Surrogate-model predictions

We ran ML-predicted r²SCAN+rVV10 on a ZrIr3(100)/Ga2Se3(010) junction (remark: this method failed a lab check: work of separation) and found that its work of separation per unit area is 2.46 J m-2. We ran ML-predicted r²SCAN+rVV10 on a Cu(110)/HfSe3(001) junction (remark: this method failed a lab check: work of separation) and found that its work of separation per unit area is 1.32 J m-2. When a Ti2AlC(0001)/PtSi(100) junction is calculated with ML-predicted r²SCAN+rVV10, the work of separation per unit area is 4.45 J m-2. We ran ML-predicted r²SCAN+rVV10 on a MnPt(101)/Nb5Te4(110) junction and found that its work of separation per unit area is 1.59 J m-2.